aluminum zinc silicon lanthanum oxide glass (Zn/(Al+Zn+Si+La) = 0.21, Si/(Al+Zn+Si+La) = 0.18, La/(Al+Zn+Si+La) = 0.1) / ML-DFT (r2SCAN) (remark: a learned potential made the glass) / static dielectric constant: 10.0
amorphous La59K29Bi12 oxide / ML-DFT (r2SCAN) (remark: a learned potential made the glass) / static dielectric constant: 20.1